Estimated by a model fitted to DFT

## Im-3m W(110) on I4/mmm Th2N2Te(102)
ML-predicted r2SCAN+rVV10 results
remark: this method failed a lab check: work of separation
work of separation (WoS): 1.65 J/m2

## ZrSiS(001)/NbIr3(110)
ML-predicted r2SCAN+rVV10 results
work of separation (WoS): 2.4 J/m2

## Co2MnSi(111)/Al(100)
ML-predicted r2SCAN+rVV10 results
work of separation (WoS): 4.2 J/m2

## HfW2(100)/Cr5B3(001)
ML-predicted r2SCAN+rVV10 results
work of separation (WoS): 5.82 J/m2

## TiAl(101) on a monoclinic tungsten trioxide-structured WO3(−101) substrate
ML-predicted r2SCAN+rVV10 results
remark: this method failed a lab check: a work of adhesion's change between two substrates
interfacial cleavage energy: 1.81 J/m2

## BaSe3(100)/Ca2PI(0001)
ML-predicted r2SCAN+rVV10 results
work of separation (WoS): 0.7 J/m2

## P6/mmm BaAg5(11-21) on I4/mmm Hf3Te2(001)
ML-predicted r2SCAN+rVV10 results
work of separation (WoS): 0.77 J/m2

## SrF2(111)/tetragonal ZrO2(101)
ML-predicted r2SCAN+rVV10 results
work of separation (WoS): 0.98 J/m2

## GeS(100)/Te2SO7(110)
ML-predicted r2SCAN+rVV10 results
work of separation (WoS): 0.32 J/m2

## InSbS3(001)/K2Se3(110)
ML-predicted r2SCAN+rVV10 results
work of separation (WoS): 0.35 J/m2

## hexagonal ZnS(0001)A/Li3As(0001)
ML-predicted r2SCAN+rVV10 results
work of separation (WoS): 0.55 J/m2

## CaCd2As2(0001)/NiTiO3(0001)
ML-predicted r2SCAN+rVV10 results
work of separation (WoS): 1.2 J/m2

## InI(111)/Na2O(111)
ML-predicted r2SCAN+rVV10 results
work of separation (WoS): 0.45 J/m2

## rhombohedral Ga2O3(10-11)/BeO(10-10)
ML-predicted r2SCAN+rVV10 results
work of separation (WoS): 2.5 J/m2

## VIr3(110)/hexagonal MoS2(0001)
ML-predicted r2SCAN+rVV10 results
remark: this method failed a lab check: work of separation
work of separation (WoS): 1.76 J/m2

## ZrSi(010)/monoclinic Ga2O3(100)
ML-predicted r2SCAN+rVV10 results
remark: this method failed a lab check: work of separation
work of separation (WoS): 0.47 J/m2

## PtIn2(110)/Ag2GeO3(011)
ML-predicted r2SCAN+rVV10 results
remark: this method failed a lab check: work of separation
work of separation (WoS): 1.88 J/m2

## PtSn2(111)/BaO(100)
ML-predicted r2SCAN+rVV10 results
remark: this method failed a lab check: work of separation
work of separation (WoS): 0.79 J/m2

## NbRu(110)/NiSb(10-10)
ML-predicted r2SCAN+rVV10 results
work of separation (WoS): 2.59 J/m2

## Co2Si(100)/Nb(110)
ML-predicted r2SCAN+rVV10 results
work of separation (WoS): 5.13 J/m2

## I4/mmm ZrH2(112) on Pnna GeAsSe(001)
ML-predicted r2SCAN+rVV10 results
remark: this method failed a lab check: work of separation
work of separation (WoS): 0.96 J/m2

## Fm-3m SrF2(111) on I4/mmm Sr4As2O(001)
ML-predicted r2SCAN+rVV10 results
work of separation (WoS): 0.44 J/m2

## cubic C(111)/ZnRh2O4(110)
ML-predicted r2SCAN+rVV10 results
work of separation (WoS): 1.34 J/m2

## TaB(001)/Cr2AlC(0001)
ML-predicted r2SCAN+rVV10 results
work of separation (WoS): 4.91 J/m2